crystal & symmetry & functional & birefringence at 589 nm \\
\hline
GePN$_3$ & P2$_1$ & ML-r2SCAN+rVV10 shifted to the HSE06 gap & 0.10 \\
MgMn$_2$Cd$_6$S$_9$ (magnesium manganese cadmium sulfide) & P2$_1$/m & ML-r2SCAN shifted to the HSE06 gap & 0.03 \\
Mg3N2 & C2/m & ML-r2SCAN shifted to the HSE06 gap & 0.08 \\
BiMgB$_3$O$_7$ & Cmme & ML-r2SCAN shifted to the HSE06 gap & 0.04 \\